* Al0.8125Ga0.1875As/Al0.5Ga0.5As0.625P0.375 on GaAs(001): ML-HSE06+SOC (remark: this method failed a lab check) hole barrier from the first layer into the second -0.06 eV
* Pb<sub>4</sub>Sn<sub>2</sub>NbAsO<sub>13</sub> (C2), temperature: 300: ML-DFT (r2SCAN) mean lattice thermal conductivity with one isotope of each element at 300 K by the Boltzmann equation in r2SCAN 0.98 W/(m K)
* VMo<sub>2</sub>O<sub>6</sub> (P4<sub>2</sub>/mnm): ML-DFT (r2SCAN) shear modulus 107 GPa
* SrV<sub>2</sub>O<sub>6</sub>(101) (Pnma)/Hf<sub>2</sub>S(0001) (P6<sub>3</sub>/mmc): ML-r2SCAN+rVV10 (remark: this method failed a lab check) work of separation 3.60 J/m²
* Sr<sub>0.5</sub>Pb<sub>0.5</sub>TiO<sub>3</sub>/SrSnO<sub>3</sub> interface, (001) orientation, at the in-plane lattice constant of SrTiO<sub>3</sub>: an ML model of a dielectric-dependent hybrid+SOC (remark: this method failed a lab check) electron barrier from the first layer into the second 0.32 eV
* Zr<sub>2</sub>Ni<sub>2</sub>GaBi (I-42d), temp. 300 K: ML-DFT (r2SCAN) isotopically pure lattice thermal conductivity 9.3 W/(m K)
* MnNiAl2 (P4/mmm), (101) surface: ML-DFT (r2SCAN) work function 4.22 eV
* ordered K<sub>0.5</sub>Rb<sub>1.5</sub>Sn<sub>2</sub>S<sub>3</sub>(100) surface (P2<sub>1</sub>): ML-DFT (r2SCAN) surface energy 0.19 J/m²
* GeO<sub>2</sub>(10-11) (P3<sub>1</sub>21) covered by Cu<sub>2</sub>GeTe<sub>3</sub>(101) (Imm2): ML-r2SCAN+rVV10 with HSE06 band edges (remark: this method failed a lab check) electron barrier 1.43 eV
* Nb<sub>2</sub>O<sub>5</sub>(100) (B-type pentoxide type)/Ca(001) interface: ML-r2SCAN+rVV10 with HSE06 band edges electron barrier 0.26 eV
* Sc<sub>2</sub>S<sub>5</sub>Si<sub>3</sub> (P4mm): ML-DFT (PBEsol) bulk modulus 83 GPa
* Be<sub>2</sub>SnSiN<sub>4</sub> (P-4m2): ML-hybrid DFT (HSE06) electronic permittivity 4.93
* GaAsO<sub>4</sub>(0001) (P3<sub>1</sub>21)/TiN(100) (Fm-3m): ML-r2SCAN+rVV10 (remark: this method failed a lab check) work of separation 1.83 J/m²
* Ga<sub>3</sub>PRu<sub>4</sub>Au<sub>4</sub>(130) (Cm): ML-DFT (r2SCAN) work function 4.83 eV
* Zr<sub>2</sub>Ni(110) (I4/mcm)/Bi(0001) (R-3m): ML-r2SCAN+rVV10 (remark: this method failed a lab check) work of separation 2.32 J/m²
* monolayer MoSSe (Se side down) on Mo(110): ML-r2SCAN+rVV10 unrelaxed work of separation 1.60 J/m²
* ReZn<sub>2</sub>(110) (Fm-3m): an ML model of the study of adsorption in HSE06+D4 (starting from r2SCAN's structures) adsorption energy of CO by HSE06+D4 -2.28 eV
* Ba3Mg3Zn8 (Immm): ML-DFT (r2SCAN) predicted band gap 0.00 eV
* crystalline W3AlN4 on amorphous HfO2: ML-DFT (r2SCAN) (remark: a learned potential made the glass; this method failed a lab check) effective work function 4.20 eV
* amorphous Te51Bi20W18Al11 oxide: ML-r2SCAN with HSE06's shift (remark: a learned potential made the glass; this method failed a lab check) predicted Tauc gap 3.69 eV
* amorphous Ge21Te79: ML-r2SCAN+D3 (remark: a learned potential made the glass) predicted gap without tail states 0.92 eV
* MoC (I-42m): ML-r2SCAN, quasi-harmonic to first order mean linear thermal expansion at 300 K by r2SCAN 3.8 10⁻⁶/K
* VCoSi on β-Ga2O3(001): ML-DFT (r2SCAN) interface energy 1.88 J/m²
* TiSeS (P2<sub>1</sub>/m), temp. 300 K: ML-r2SCAN+rVV10 isotopically pure lattice thermal conductivity 7.4 W/(m K)
* Mg<sub>2</sub>Au<sub>3</sub>Zn<sub>4</sub> (C2/m), neutral gold vacancy, in the gold-rich limit: ML-DFT (r2SCAN) defect formation energy 0.95 eV
* PtSe<sub>2</sub> (P-3m1): ML-r2SCAN+rVV10 mean linear thermal expansion at 300 K 9.7 ppm/K
* AgCuZnSnTe<sub>4</sub> (I-4), substitutional strontium impurity at the silver site: ML-hybrid DFT (HSE06) (remark: further charges may be stable) transition level above valence band (+1/0) 0.43 eV
* Y<sub>4</sub>Nb<sub>2</sub>In<sub>5</sub>C<sub>2</sub> (P3): ML-DFT (r2SCAN) resistivity at 300 K 65 μΩ cm
* MgIr2 on ZnO(10-10): ML-r2SCAN with HSE06 band edges (remark: this method failed a lab check) electron barrier -0.09 eV
* In<sub>4</sub>Sn<sub>2</sub>Bi (R-3m): ML-DFT (PBEsol) resistivity at 300 K 19.3 μΩ cm
* RbKAgSb(201) (P2<sub>1</sub>/m), from the bulk band edges: ML-DFT (r2SCAN) ionization potential 2.85 eV
* Zn<sub>5</sub>Ge<sub>3</sub>O<sub>11</sub>(100) (P-1): ML-r2SCAN+rVV10 surface energy 0.93 J/m²